This document contains no calculations or measurements, only machine-learned estimates of what each named method would give. Some random noise has been added.

When substitutional Hf as a nearest neighbour of one C atom in place of a host Si atom in silicon is treated with estimated HSE06, the defect binding energy (pair and separate parts all uncharged, positive means bound) is 1.7 eV.
According to estimated HSE06, the pair binding energy for the Bi-on-Ge substitution directly beside the Au_Ge substitutional defect in Ge (remark: all defects neutral) equals 1.3 eV.
Estimated HSE06 | the complex formed when Cl at an interstitial site joins a vacancy decorated with one Mg on adjacent substitutional sites in Si (Fd-3m) | capture energy (drop in energy on adding one neutral interstitial to the neutral cluster) | 3.1 eV
Note on the Mo interstitial in the first coordination shell of C on a host lattice site in silicon: pair dissociation energy (energy needed to split the neutral pair into isolated neutral defects) with estimated HSE06 is about 0.19 eV.
In the estimated HSE06 description of one Sc atom in place of a host Si atom adjacent to substitutional Cu on the Si site in silicon, the pairing energy (isolated neutral defects minus neutral pair, positive if bound) is 1.75 eV.
Going by estimated HSE06, the incremental binding energy (separate cluster and interstitial minus the combined complex, all neutral) for one vanadium atom in an interstitial position attached to a vacancy whose nearest neighbours include three N in germanium should be about 3.8 eV.
Note on the N interstitial directly beside a single Mn atom replacing Si in Si (Fd-3m): binding energy (separated minus paired, all defects neutral) with estimated HSE06 is 2.4 eV.
For a system consisting of germanium containing a single O interstitial attached to the Be2V complex (remark: all defects neutral), the estimated HSE06 incremental interstitial binding energy is about 3.2 eV.
